Surrogate-model predictions for known or invented materials (not first-principles results):

junction between β-Al1.25In0.5Ga0.25O3 and β-AlGa0.75In0.25O3, strained to β-Al1.5Ga0.5O3 (−201) by an ML model of a dielectric-dependent hybrid+SOC (remark: this method failed a lab check) => VBO (β-Al1.25In0.5Ga0.25O3 − β-AlIn0.25Ga0.75O3) 0.19 eV
PbHf0.75Ti0.25O3/PbZr0.5Sn0.5O3 on YScO3(001) by an ML model of a dielectric-dependent hybrid+SOC (remark: this method failed a lab check) => VBO (PbHf0.75Ti0.25O3 − PbZr0.5Sn0.5O3) 0.28 eV